crystal	symmetry	case	method	remark	(0/−) CTL above the VBM [eV]
chalcopyrite CuBS₂	-	Cu vacancy	ML-HSE06	further charges may be stable	0.11
Bi14Mo5O36	C2	interstitial H	ML-HSE06	further charges may be stable	3.26
Cd₂Li₂AlP₃	#5	substitutional C on the P site	ML-HSE06	further charges may be stable	0.12
ZnAl₂Se₄ (zinc aluminum selenide)	#166	substitutional Ni on the Zn site	ML-r2SCAN+rVV10 with HSE06 band edges	further charges may be stable	1.40